Machine-learning estimates for possibly hypothetical materials (not calculations).

Calculations on amorphous Sn35Zn28In24Ga13 oxide with ML-r2SCAN+rVV10 (remark: a learned potential made the glass) yield a formation energy relative to the pure elements of -1.8 eV/atom.